Estimates for ideal, clean interfaces

According to estimated r²SCAN+rVV10, Sc2C (0001) grown on NiAs (10-10) has a work of separation of 3.2 J/m².
According to estimated r²SCAN+rVV10, FePt (101) grown on RuB2 (001) has a work of separation of 3.2 J/m².
At the estimated r²SCAN+rVV10 level, V2AlC (0001) grown on Ta (100) shows a work of separation of 4.5 J/m².
At the estimated r²SCAN+rVV10 level, InBi (001) grown on hexagonal CdS (11-20) (remark: this method failed a lab check: work of separation) shows a work of separation of 0.4 J/m².